Machine-learning estimates, not calculations

{"compound": "Cmce Ga(100)/Fm-3m ZrN(100)", "method": "ML-r²SCAN+rVV10", "separation work [J m-2]": 1.6}
{"compound": "Pm-3m SrMg(100) on Pnma SrCaGe(001)", "method": "ML-r²SCAN+rVV10", "remark": "this method failed a lab check: work of separation", "separation work [J m-2]": 1.1}
{"compound": "I4/mmm Bi2O2Se(103)/P63/mmc CuAlO2(10-10)", "method": "ML-r²SCAN+rVV10", "separation work [J m-2]": 0.9}
{"compound": "Pm-3m TbHg(110)/Cc Cu2GeS3(010)", "method": "ML-r²SCAN+rVV10", "remark": "this method failed a lab check: work of separation", "separation work [J m-2]": 2.2}
{"compound": "Pm-3n W(110)/Fm-3m ZrB12(110)", "method": "ML-r²SCAN+rVV10", "separation work [J m-2]": 5.6}
{"compound": "Pm-3m YZn(100)/I4/mcm CuAl2(211)", "method": "ML-r²SCAN+rVV10", "separation work [J m-2]": 2.8}
{"compound": "F-43m CuI(110)/P63mc CdSe(11-20)", "method": "ML-r²SCAN+rVV10", "separation work [J m-2]": 0.2}
{"compound": "Pm-3m SrZrO3(100)/P63/mmc SrCuAs(10-10)", "method": "ML-r²SCAN+rVV10", "separation work [J m-2]": 1}
{"compound": "I4/mmm Pt2Si(101)/R-3m RbHoO2(10-11)", "method": "ML-r²SCAN+rVV10", "remark": "this method failed a lab check: work of separation", "separation work [J m-2]": 0.8}
{"compound": "Hf(0001)/SrHfO3(001)", "method": "ML-r²SCAN+rVV10", "remark": "this method failed a lab check: a work of adhesion's change between two substrates", "ideal work of separation (W_sep) [J m-2]": 2.2}
{"compound": "I4/mcm Ir3Si(110)/Fm-3m Th(111)", "method": "ML-r²SCAN+rVV10", "separation work [J m-2]": 5.1}
{"compound": "Pm-3m TmMg(100)/Cmcm HfTe5(010)", "method": "ML-r²SCAN+rVV10", "separation work [J m-2]": 2.4}
{"compound": "Cmcm SrSn(111)/Fm-3m Au(111)", "method": "ML-r²SCAN+rVV10", "separation work [J m-2]": 1.8}
{"compound": "P6/mmm LaCu2(0001)/Pm-3m NdCd(110)", "method": "ML-r²SCAN+rVV10", "separation work [J m-2]": 2.3}
{"compound": "Pnma Ca3SiO(100) on Pnma Ca3AsN(100)", "method": "ML-r²SCAN+rVV10", "separation work [J m-2]": 2.1}
{"compound": "Pnnm CuSe2(010)/P4/ncc Sr3SiO5(110)", "method": "ML-r²SCAN+rVV10", "remark": "this method failed a lab check: work of separation", "separation work [J m-2]": 0.7}
{"compound": "Ir(001) on NbC(001) (rock salt structure)", "method": "ML-r²SCAN+rVV10", "remark": "this method has passed no lab check, and failed one on pairs that react", "ideal work of separation (W_sep) [J m-2]": 3.9}
{"compound": "Pnma PtGe(101)/P63/mmc PdTe(0001)", "method": "ML-r²SCAN+rVV10", "separation work [J m-2]": 2.2}
{"compound": "P6/mmm ThNi2(0001)/P21/c Co2Al9(101)", "method": "ML-r²SCAN+rVV10", "separation work [J m-2]": 4}
{"compound": "Fm-3m Pd(111)/Fd-3m LaRu2(111)", "method": "ML-r²SCAN+rVV10", "separation work [J m-2]": 3.6}
{"compound": "P63/mmc Ho(10-10)/Pm-3m ScAl3(100)", "method": "ML-r²SCAN+rVV10", "separation work [J m-2]": 2.7}
{"compound": "I4/mcm V5Si3(101)/P63/mmc Os(0001)", "method": "ML-r²SCAN+rVV10", "separation work [J m-2]": 5.6}
{"compound": "Fm-3m Rh(110)/Pm-3m Sc3InN(100)", "method": "ML-r²SCAN+rVV10", "separation work [J m-2]": 4.2}
{"compound": "Fm-3m Au(111)/P-3m1 Pr2O2S(01-11)", "method": "ML-r²SCAN+rVV10", "remark": "this method failed a lab check: work of separation", "separation work [J m-2]": 0.9}
{"compound": "P63/mmc Tb(0001)/P63/mmc Sm(0001)", "method": "ML-r²SCAN+rVV10", "separation work [J m-2]": 2.6}
{"compound": "Pcca BiGaO3(100)/Pnma SrCO3(101)", "method": "ML-r²SCAN+rVV10", "separation work [J m-2]": 1}
{"compound": "Im-3m Nb(110)/Fm-3m VN(100)", "method": "ML-r²SCAN+rVV10", "separation work [J m-2]": 3.2}
{"compound": "Au(111) on B-ended MgB2(10−14) (aluminium diboride structure)", "method": "ML-r²SCAN+rVV10", "remark": "this method has passed no lab check, and failed one on pairs that react", "ideal work of separation (W_sep) [J m-2]": 2.2}
{"compound": "Pm-3m SrTl(100)/Pm-3m LaZn(110)", "method": "ML-r²SCAN+rVV10", "separation work [J m-2]": 1.6}
{"compound": "P4/nmm HfSiS(001)/Pna21 CdP2(010)", "method": "ML-r²SCAN+rVV10", "remark": "this method failed a lab check: work of separation", "separation work [J m-2]": 0.4}
{"compound": "Cmcm InI(010)/F-43m BeS(100)", "method": "ML-r²SCAN+rVV10", "separation work [J m-2]": 0.8}
{"compound": "I4/mmm In(110) on Pm-3m TiIr3(110)", "method": "ML-r²SCAN+rVV10", "separation work [J m-2]": 3.7}